# Output of a DFT surrogate (not calculations)

1. ZnF2(101) [P42/mnm] with a TiW(110) [Fd-3m] [bcc (110)] overlayer: ML-r2SCAN+rVV10 with HSE06 band edges (remark: this method failed a lab check) hole barrier 4.88 eV
2. Cu2GeSe3(010) [Cc] with an In(101) [I4/mmm] overlayer: ML-r2SCAN+rVV10 with HSE06 band edges (remark: this method failed a lab check) hole barrier 0.44 eV
3. NaRhO2(0001) [R-3m] with an Al(111) [Fm-3m] overlayer, lattice match 2: ML-r2SCAN+rVV10 with HSE06 band edges (remark: this method failed a lab check) hole barrier 1.06 eV
4. Nb2O5(100) [C2/c] with a Hf5Te4(110) [I4/m] overlayer: ML-r2SCAN+rVV10 with HSE06 band edges (remark: this method failed a lab check) hole barrier 3.77 eV
5. BaSnO3(100) [Pm-3m] with a CoB(001) [Pnma] overlayer: ML-r2SCAN+rVV10 with HSE06 band edges (remark: this method failed a lab check) hole barrier 2.88 eV
6. Ba3TiS5(001) [I4/mcm] with a Co2MnAl(100) [Fm-3m] overlayer: ML-r2SCAN+rVV10 with HSE06 band edges (remark: this method failed a lab check) hole barrier 1.59 eV
7. P63/mmc VP(10-10) on I4/mmm Ba2PbO4(001): ML-r2SCAN+rVV10 with HSE06 band edges (remark: this method failed a lab check) hole barrier 2.25 eV
8. Mg2Si(111) [Fm-3m] with a RuAl(110) [Pm-3m] overlayer: ML-r2SCAN+rVV10 with HSE06 band edges (remark: this method failed a lab check) hole barrier 0.47 eV
9. ScNiBi(100) [F-43m] with an YSb(100) [Fm-3m] overlayer: ML-r2SCAN+rVV10 with HSE06 band edges (remark: this method failed a lab check) hole barrier -0.18 eV
10. Pm-3m HfRu(110) on Pnma SrTa2O6(100): ML-r2SCAN+rVV10 with HSE06 band edges (remark: this method failed a lab check) hole barrier 4.57 eV
11. Ba5Ta4O15(0001) [P-3m1] with a Fe2B(101) [I4/mcm] overlayer: ML-r2SCAN+rVV10 with HSE06 band edges (remark: this method failed a lab check) hole barrier 3.90 eV
12. BN(0001) [P63/mmc] with a Bi2Ru2O7(111) [Fd-3m] overlayer: ML-r2SCAN+rVV10 with HSE06 band edges (remark: this method failed a lab check) hole barrier 2.85 eV